Output of a DFT surrogate for possibly hypothetical materials.

an ML model of a dielectric-dependent hybrid + SOC predicts that the interface of La₀.₅Y₀.₅Al₀.₇₅Sc₀.₂₅O₃ with NaSbO₃ on a (001) NdGaO₃ substrate (remark: this method failed a lab check) has a valence band offset (La₀.₅Y₀.₅Al₀.₇₅Sc₀.₂₅O₃ relative to NaSbO₃) of 0.72 eV.